Machine-learning estimates for possibly hypothetical materials (not calculations):

ML-DFT-HSE06 predicts that Cs4FeO3 [P-1, no. 2] has a high-frequency dielectric constant ε∞ of 3.46.

ML-HSE06 + spin-orbit coupling predicts that the InAs0.1875P0.8125–In0.6875Al0.3125As0.625P0.375 heterointerface, strained to InP (001) (remark: this method failed a lab check) has a band offset CBM(In0.6875Al0.3125As0.625P0.375) − CBM(InAs0.1875P0.8125) of 0.22 eV.

ML-r2SCAN+U predicts that Fr3UF7 [Cm, no. 8] (evaluated at temperature T = 300 K) has an isotopically pure lattice thermal conductivity of 0.66 W/mK.

ML-r2SCAN with HSE06's shift gives a-Si0.17Te0.16S0.67 (remark: a learned potential made the glass; this method failed a lab check) a predicted band gap energy by the Tauc method of 1.37 eV.

ML-r2SCAN+rVV10 predicts that a-Al0.76Ti0.18Si0.06O1.62 (remark: a learned potential made the glass) has a Young's modulus of 149 GPa.

ML-r2SCAN+rVV10 with HSE06 band edges gives Fm-3m Al(110) on Pm-3m LaAlO3(110) (remark: this method failed a lab check) a Schottky barrier to the conduction band of 0.76 eV.

an ML model of a learned potential gives amorphous yttrium silicon aluminum oxynitride (Si/(Y+Si+Al) = 0.41, Al/(Y+Si+Al) = 0.12, N/(N+O) = 0.1) a density ρ of 3.93 g/cm³.

ML-r2SCAN+rVV10 predicts that CsZnIn2As3 [Imm2] (temperature: 300) has a lattice contribution to the thermal conductivity at 300 K (directional average, single isotope per element, r2SCAN + BTE) of 1.68 W/mK.

ML-DFT-r2SCAN gives La2PdAu3Al4 [P-4m2, no. 115] a plasma frequency ωp of 4.31 eV.

ML-r2SCAN+rVV10 gives PdScZnIn5 [C2/m, no. 12] a predicted band gap of 0.00 eV.

ML-r2SCAN+rVV10 predicts that cubic perovskite-structured KMgF3(110) covered by Mo(110) (remark: this method failed a lab check) has an ideal work of separation of 0.77 J/m2.

ML-HSE06 + spin-orbit coupling gives the In0.75Ga0.25P–InP heterointerface, strained to Ge (110) (remark: this method failed a lab check) a band offset CBM(InP) − CBM(In0.75Ga0.25P) of -0.14 eV.